Surrogate-model predictions for real and hypothetical materials (not calculations).

B2 Co1 F12 Tl1 Zn2 in C2/c
functional: ML-r2SCAN
longitudinal sound speed: 3.62 km/s

Mg4 Ni13 Pd1 Si8 Sr1 in P4/mmm
functional: ML-r2SCAN
wavelength (dip in reflectance): 473 nm

Ba3 Gd2 Mo1 O9 in P-3m1
functional: ML-r²SCAN shifted to the HSE06 gap
birefringence at long wavelengths: 0.0049

P63/mmc Tm(0001) on P42/nmc ZrO2(101)
functional: ML-r²SCAN+rVV10
shortest distance across: 2.18 Å

amorphous La52Hf48 oxynitride with 39% N
functional: ML-r²SCAN with HSE06's shift
remark: a learned potential made the glass; this method failed a lab check
refractive index at 633 nm: 2.337

K5 O18 Rb10 Re3 in Cc, Re vacancy defect
functional: ML-r²SCAN with HSE06 band edges
remark: further charges may be stable
transition level below conduction band (+1/0): 2.09 eV

La3 Rh2 V4 in C2/m
functional: ML-r2SCAN
width of hyperbolic range: 0.000 eV

Pr3MgSb4Se in P21/c
functional: ML-r²SCAN+rVV10
reflectance (dip in reflectance): 37.1 %

B2 Ba2 Mg1 Ra2 S12 V2 in Amm2
functional: ML-r²SCAN shifted to the HSE06 gap
onset of direct absorption at 1 per μm: 2.11 eV

manganese tetraborate in Cmcm, at 300 K
functional: ML-r²SCAN+U
lattice thermal conductivity: 23.6 W/(m K)

As1 Ru1 V1 in F-43m
functional: ML-r2SCAN
highest longitudinal phonon frequency at gamma: 321 cm-1

Hf2SnC in P63/mmc
functional: ML-r2SCAN
interband ε2 (1.25 eV): 17.5

Cu1 Mg8 Pt2 in C2/m
functional: ML-r2SCAN
interband ε2 (3 eV): 6.14

F12 Na4 S3 Se4 Sn1 in P-1
functional: ML-r²SCAN+rVV10 shifted to the HSE06 gap
estimated onset above band gap: 0.045 eV

Ag5 Sb10 Se4 Sn6 in I4/m
functional: ML-r²SCAN+rVV10
hydrostatic bulk modulus: 50 GPa

Bi3 Cl3 Ir1 in I4_132
functional: ML-r²SCAN+rVV10
hydrostatic bulk modulus: 31 GPa